# Output of a DFT surrogate for possibly hypothetical materials

Task: estimate the ML-DFT-r2SCAN result for tetragonal ZrIrAl5 [P4/mmm].
Answer: plasma frequency 5.2 eV

Q: What does ML-r2SCAN+rVV10 give for orthorhombic Rb2PdPtS3 [Fmmm]?
A: The electron effective mass is 1.2 m_e.

Q: What does ML-DFT-r2SCAN give for monoclinic Al2Si2O7 [C2/m] (absolute temperature 300 K)?
A: The isotopically pure lattice thermal conductivity is 15 W/(m K).

Task: estimate the ML-DFT-r2SCAN result for melt-quenched amorphous silicon tantalum oxide (Ta/(Si+Ta) = 0.12) (remark: a learned potential made the glass).
Answer: static dielectric constant 4.6

Q: What does ML-DFT-r2SCAN give for monoclinic Cu5Ta3O10 [C2/m] (remark: without LO-TO splitting)?
A: The highest zone-center phonon is 893 cm-1.

Task: estimate the ML-DFT-r2SCAN result for triclinic Y6AuBr10 [P-1].
Answer: bulk modulus 20 GPa

Task: estimate the ML-DFT-r2SCAN result for monoclinic Sc2Pd2Si [C2/c].
Answer: plasma frequency 2.4 eV

Q: What does ML-r2SCAN+rVV10 with HSE06 band edges give for a Cu interstitial defect (Cu_i) in trigonal selenium [P3_121] (under the most favorable growth conditions for the defect) (remark: further charges may be stable)?
A: The formation energy with Fermi level in mid gap is 1.2 eV.

Q: What does ML-r2SCAN+rVV10 give for monolayer GaSe on AuIn2(111)?
A: The unrelaxed work of separation is 0.3 J/m².

Q: What does an ML model of a learned potential give for melt-quenched amorphous Si–Te (56 at.% Si and 44 at.% Te)?
A: The density is 3.9 g/cm³.

Q: What does ML-r2SCAN+rVV10 give for tetragonal CuInS2(101) with an α2-Ti3Al(0001) overlayer (remark: this method failed a lab check)?
A: The work of separation is 2.9 J/m².

Task: estimate the ML-DFT-r2SCAN result for trigonal SrCa2S3 [P-3m1].
Answer: estimated band gap 2.8 eV

Task: estimate the ML-DFT-r2SCAN result for the interface between Zr3Ca and a-HfO2 (remark: a learned potential made the glass; this method failed a lab check).
Answer: effective work function 3.3 eV

Q: What does ML-G0W0 with spin-orbit coupling give for Zn4In3Al3As6Te4 [P1]?
A: The estimated band gap is 1.7 eV.

Task: estimate the ML-DFT-HSE06 result for a substitutional Ga impurity at the Sn site (Ga_Sn) in orthorhombic Sn7GeO16 [Immm] (remark: further charges may be stable).
Answer: transition level above valence band (+1/0) 0.2 eV

Q: What does ML-r2SCAN+rVV10 give for KO(010) [Immm] with a bcc Mo(100) overlayer, coincidence cell 2 (remark: this method failed a lab check)?
A: The work of separation is 2.3 J/m².

Q: What does ML-DFT-r2SCAN give for PtSn on CdSe(0001)?
A: The interface energy is 0.8 J/m².

Task: estimate the ML-DFT-r2SCAN result for amorphous Sb90Al10 oxynitride with 48% N (remark: a learned potential made the glass).
Answer: static dielectric constant 24

Task: estimate the ML-DFT-r2SCAN result for Sr2AsBr [R-3m].
Answer: shear modulus 19 GPa

Task: estimate the ML-DFT-r2SCAN result for melt-quenched amorphous Fe–B–P (51 at.% Fe, 44 at.% B and 5 at.% P) (remark: a learned potential made the glass).
Answer: density 6.5 g/cm³

Q: What does ML-DFT-r2SCAN give for PtSi3 on amorphous Al2O3 (remark: a learned potential made the glass)?
A: The unrelaxed work of separation is 1.8 J/m².

Task: estimate the ML-r2SCAN and r2SCAN+rVV10 result for triclinic Ga2Mo2O9 [P-1].
Answer: static dielectric constant 9

Q: What does an ML model of a dielectric-dependent hybrid + spin-orbit coupling give for SrGeO3/KNbO3 on Ba0.5Sr0.5TiO3(001) (remark: this method failed a lab check)?
A: The electron barrier from the first layer into the second is 0.6 eV.

Q: What does ML-r2SCAN+rVV10 give for trigonal Na2Nb2SiGeO10 [P-3m1]?
A: The estimated band gap is 3.3 eV.

Q: What does ML-r2SCAN+rVV10 give for amorphous Ti37S31In18Sn14 oxide (remark: a learned potential made the glass)?
A: The Young's modulus is 75 GPa.

Q: What does ML-r2SCAN+rVV10 give for a (111)-oriented surface of triclinic BaNb2Si2S2O16 [P-1]?
A: The surface energy is 0.7 J/m2.

Task: estimate the ML-DFT-r2SCAN result for amorphous S87Ta13 oxynitride with 14% N (remark: a learned potential made the glass).
Answer: formation energy -1.9 eV/atom

Task: estimate the ML-r2SCAN+rVV10 result for N-terminated Ta2N(11−21) with a W(110) overlayer (remark: this method failed a lab check).
Answer: work of separation 3.9 J/m²

Task: estimate the ML-r2SCAN+U result for CaNd2V8Fe3O18 [C2/c].
Answer: electron effective mass 9 m_e

Q: What does ML-DFT-r2SCAN give for tetragonal KBaP [I4/mcm]?
A: The electronic permittivity by r2SCAN is 6.6.

Q: What does ML-r2SCAN+rVV10 with HSE06 band edges give for MgWO4(010) with a CuPd(110) overlayer?
A: The electron barrier is 1.1 eV.

Task: estimate the ML-r2SCAN+rVV10 with HSE06 band edges result for trigonal BaMg2Bi2(10-11) grown on orthorhombic La3TaO7(001).
Answer: valence offset (film less substrate) 3.9 eV